Surrogate-model predictions

Crystal & Theory & Remark & Work of separation [J/m²] \\
\hline
fcc Co (100)/triclinic HfZrO$_4$ (001) [baddeleyite (001)] interface & ML-estimated r2SCAN+rVV10 & this method failed a lab check: work of separation & 1.65 \\
hexagonal Hf(10-11)/hexagonal BaNiO3(10-10) & ML-estimated r2SCAN+rVV10 & this method failed a lab check: work of separation & 5.65 \\